The numbers that follow are not calculations or measurements: all are machine-learned estimates of what the specified method would give. Some random noise has been added.

The short answer is that the ML-predicted HSE06 neutral binding energy (referenced to the two isolated neutral defects, positive if pairing is favoured) for Pd at a site normally held by Si as a nearest neighbour of one Re atom in place of a host Si atom in SiGe, ordered as zinc blende (the real alloy is random) is about 0.9 eV.
The entry for one Al atom in place of a host Ge atom and one Li atom in place of a host Ge atom on neighbouring sites in Ge (Fd-3m) records the ML-predicted HSE06 neutral complex binding energy as 1.02 eV.
In the case of the O interstitial next to substitutional Hf on the Si site in SiGe, the pair stabilization energy (energy saved by combining two neutral defects into a neutral complex) from ML-predicted HSE06 is 1.46 eV.
Next is the defect in silicon made by adding a single Cr interstitial to a complex of one vacancy and three In on adjoining lattice sites, where ML-predicted HSE06 puts the interstitial binding energy (relative to the existing neutral cluster and a distant neutral interstitial, positive if bound) at 1.37 eV.
For reference, the ML-predicted HSE06 trap binding energy (last interstitial only, all species neutral, positive if trapped) for interstitial Al added to a complex of one vacancy and two Si on adjoining lattice sites in Ge is 5.0 eV.
In the ML-predicted HSE06 description of the Al3V cluster in Ge (Fd-3m) after capturing one Al atom in an interstitial position, the capture energy (drop in energy on adding one neutral interstitial to the neutral cluster) is 3.53 eV.
In the ML-predicted HSE06 description of B at an interstitial site trapped by a dopant-vacancy complex of composition Se4V in Si, the trap binding energy (last interstitial only, all species neutral, positive if trapped) is 2.9 eV.
The pair dissociation energy (energy needed to split the neutral pair into isolated neutral defects) obtained with ML-predicted HSE06 for a single Cr atom replacing Si paired with an extra Al atom between lattice sites at nearest-neighbour distance in SiGe (F-43m) is 2.73 eV.
For a system consisting of an interstitial B atom added to a complex of one vacancy and four Ga on adjoining lattice sites in Si, the ML-predicted HSE06 sequential binding energy (energy with which the preformed neutral cluster holds one further neutral interstitial) is 3.8 eV.
Modelling a single Na interstitial paired with the Ni_Si substitutional defect at nearest-neighbour distance in SiGe (F-43m) (remark: all defects neutral) with ML-predicted HSE06, one finds that the pair binding energy is 1.6 eV.
The ML-predicted HSE06 data give the pair binding energy for the Mn_i defect next to substitutional Al on the Ge site in SiGe, ordered as zinc blende (the real alloy is random) (remark: all defects neutral) as 1.6 eV.
We consider the Cd-on-Si substitution with a single Co interstitial as its nearest neighbour in SiGe, for which the ML-predicted HSE06 defect binding energy (pair and separate parts all uncharged, positive means bound) is 1.60 eV.
With ML-predicted HSE06, the pair stabilization energy (energy saved by combining two neutral defects into a neutral complex) for the B interstitial immediately neighbouring the Ta interstitial in Si (Fd-3m) is about 2.01 eV.
Method: ML-predicted HSE06; property: interstitial binding energy (relative to the existing neutral cluster and a distant neutral interstitial, positive if bound); structure: the defect in Si made by adding one Zn atom in an interstitial position to the dopant-decorated vacancy PV; value: 5.4 eV.
Our ML-predicted HSE06 estimate of the pair binding energy (neutral charge states, negative if unbound) for a defect pair in Si with Bi at a site normally held by Si next to the Ni-on-Si substitution is 1.5 eV.
ML-predicted HSE06 neutral-pair binding energy for a defect pair in SiGe with an interstitial S atom next to the Al_Ge substitutional defect: 0.7 eV.
For the nearest-neighbour configuration of a single vanadium atom replacing Si and one Mn atom in an interstitial position in silicon, the neutral-state binding energy expected from ML-predicted HSE06 is 1.7 eV.
